Compound & Space group & System & Method & Remark & Result \\
\hline
C11H14Cl3IO3 & P21 & - & ML-HSE06 & - & estimated band gap E$_g$ 4.7 eV \\
Si–amorphous Ga$_{0.5}$Si$_{0.5}$O$_{1.5}$N$_{0.17}$ interface & - & - & ML-r²SCAN with hybrid band edges & a learned potential made the glass; this method failed a lab check & conduction band offset (CBO, the insulator relative to the semiconductor) 0.8 eV \\
LiCdBS3 & Cc & - & ML-r²SCAN+rVV10 & - & electron band mass 0.9 m_e \\
amorphous Te57Ta23Ti20 oxide & - & - & ML-r²SCAN+rVV10 & a learned potential made the glass & formation energy relative to the pure elements -2.0 eV atom⁻¹ \\
bcc elemental silver & - & dilute limit of Cr doping & ML-r2SCAN & - & ΔH$_{sol}$ (elemental solute reference) 0.7 eV \\
P-3m1 ZrTe2(0001) on P63/mmc BaAgP(11-20), fit 3 & - & - & ML-r²SCAN+rVV10 with HSE06 band edges & this method failed a lab check & Schottky barrier Φ$_n$ 0.7 eV \\
Li$_4$Zn$_2$P$_2$S & P-3m1, #164 & (0001) facet, from the bulk band edges & ML-r2SCAN & - & ionisation energy 3.5 eV \\
melt-quenched amorphous La-Si-Al-O-N (cation ratio La:Si:Al = 42:30:28, N/(N+O) = 0.31) & - & - & ML-HSE06 & a learned potential made the glass & estimated bandgap with tail states 4.0 eV \\
ScMo$_2$As$_2$S$_2$ & P6$_3$/mmc, #194 & (0001) facet & ML-r2SCAN & - & workfunction 6.0 eV \\
Si(110) with a Ti$_2$N overlayer & - & - & ML-r²SCAN with HSE06 band edges & this method failed a lab check & Schottky barrier Φ$_n$ 0.4 eV \\
C$_8$H$_{14}$N$_4$O & P-1, #2 & - & ML-r²SCAN+rVV10 & - & estimated band gap E$_g$ 3.9 eV \\
CsMgH$_9$C$_2$O$_{10}$ & P-1, #2 & - & ML-HSE06 & - & estimated band gap E$_g$ 6.8 eV \\